# Approximate values from a learned model for materials that may not exist

Calculations on Y₂RhAuAl₄ (space group Amm2) with ML-DFT (r2SCAN) yield an absorption cross section per particle volume (C_abs/V) for a small sphere immersed in water, 400 to 700 nm of 16.7 μm²/μm³.

With ML-r2SCAN+rVV10, we obtain for Co3Ni4 (space group I4/mmm) an absorption cross section per particle volume (C_abs/V) for a small sphere immersed in water, 400 to 700 nm of 13.3 μm²/μm³.

With ML-DFT (r2SCAN), we obtain for MgIrPtIn (space group F-43m) an absorption cross section per particle volume (C_abs/V) for a small sphere immersed in water, 400 to 700 nm of 20.9 μm²/μm³.

With ML-DFT (r2SCAN), we obtain for YV₂Sn₂ (space group P4/nmm) an absorption cross section per particle volume (C_abs/V) for a small sphere immersed in water, 400 to 700 nm of 13.9 μm²/μm³.

Calculations on Ba4InGe3 (space group Pmm2) with ML-DFT (r2SCAN) yield an absorption cross section per particle volume (C_abs/V) for a small sphere immersed in water, 400 to 700 nm of 13.5 μm²/μm³.

Calculations on Co₂Sn₂GeTe₃Rh (space group Pca2₁) with ML-DFT (r2SCAN) yield an absorption cross section per particle volume (C_abs/V) for a small sphere immersed in water, 400 to 700 nm of 8.92 μm²/μm³.

Calculations on SrBaIn (space group C2/m) with ML-DFT (r2SCAN) yield an absorption cross section per particle volume (C_abs/V) for a small sphere immersed in water, 400 to 700 nm of 37.7 μm²/μm³.

Calculations on ZnNi₂Pd₆Au₂ (space group P-3) with ML-DFT (r2SCAN) yield an absorption cross section per particle volume (C_abs/V) for a small sphere immersed in water, 400 to 700 nm of 18.4 μm²/μm³.

With ML-DFT (r2SCAN), we obtain for Ca₂Mg₂Pt (space group I4/mmm) an absorption cross section per particle volume (C_abs/V) for a small sphere immersed in water, 400 to 700 nm of 33.9 μm²/μm³.

Calculations on La₃Rh₅Au₁₀ (space group C2/m) with ML-DFT (r2SCAN) yield an absorption cross section per particle volume (C_abs/V) for a small sphere immersed in water, 400 to 700 nm of 15.8 μm²/μm³.

Calculations on La₂Sn₁₅Ag₂ (space group R-3m) with ML-DFT (r2SCAN) yield an absorption cross section per particle volume (C_abs/V) for a small sphere immersed in water, 400 to 700 nm of 10.1 μm²/μm³.

With ML-DFT (r2SCAN), we obtain for TiSiGeBRh₂ (space group Pnma) an absorption cross section per particle volume (C_abs/V) for a small sphere immersed in water, 400 to 700 nm of 11.5 μm²/μm³.